{"formula": "AcFeN2", "sg": "P3_121", "case": "point defect V(N)", "xc": "ML-DD-RSH-CAM", "remark": "further charges may be stable", "(-/0) level relative to the valence band maximum [eV]": 2.28}
{"formula": "Sr3MnVB3O10", "sg": "C2", "xc": "ML-r2SCAN+U", "remark": "without LO-TO splitting", "highest phonon wavenumber at q = 0 (without LO–TO splitting) [1/cm]": 1292}
{"formula": "La2Si2O7 (011) (P2_1/c) covered by Pr2O2S (01-11) (P-3m1)", "xc": "ML-r2SCAN+rVV10", "remark": "this method failed a lab check", "work of separation [J/m2]": 0.81}
{"formula": "Ta2C", "sg": "Pnnm", "xc": "ML-DFT-r2SCAN", "ρ(300 K) [μΩ-cm]": 20.7}
{"formula": "CoSi2 (110) (Fm-3m) on TlSbTe2 (0001) (R-3m)", "xc": "ML-r2SCAN+rVV10 with HSE06 band edges", "remark": "this method failed a lab check", "n-type Schottky barrier height [eV]": 0.09}
{"formula": "RhAuBe2(110)", "sg": "Fm-3m", "xc": "ML-DFT-r2SCAN", "surface formation energy [J/m2]": 1.68}
{"formula": "SrIrSi", "sg": "Cmce", "xc": "ML-DFT-r2SCAN", "K_0 [GPa]": 90}
{"formula": "LaYSe3S3", "sg": "Cmcm", "xc": "ML-PBEsol + SOC", "ρ(300 K) [μΩ-cm]": 21.8}
{"formula": "BaPSe2F", "sg": "Pmn2_1", "xc": "ML-DFT-r2SCAN", "ion-clamped dielectric constant (r²SCAN)": 5.21}
{"formula": "KNa2BS3", "sg": "Pmmn", "xc": "ML-r2SCAN+rVV10", "G-modulus [GPa]": 11.2}
{"formula": "AgNbO3/SrZrO3 heterojunction, (001) orientation, at the in-plane lattice constant of AgTaO3", "xc": "an ML model of a dielectric-dependent hybrid + SOC", "remark": "this method failed a lab check", "hole barrier from AgNbO3 into SrZrO3 [eV]": 1.24}
{"formula": "In (101)/1L-ZrSe2 junction", "xc": "ML-r2SCAN+rVV10", "rigid work of separation [J/m2]": 0.55}
{"formula": "Hf3GeO8", "sg": "I-42m", "case": "point defect Al(Hf)", "xc": "ML-DFT-HSE06", "remark": "further charges may be stable", "(-/0) level relative to the valence band maximum [eV]": 0.74}
{"formula": "monolayer GaTe on NiSi2(110)", "xc": "ML-r2SCAN+rVV10", "rigid work of separation [J/m2]": 0.34}
{"formula": "AgCuSn2S4", "sg": "Fmm2", "xc": "ML-DFT-r2SCAN", "G-modulus [GPa]": 17.3}
{"formula": "Cs2TlYCl6", "sg": "P2_1/c", "xc": "ML-r2SCAN+rVV10", "hole effective mass [m0]": 1.28}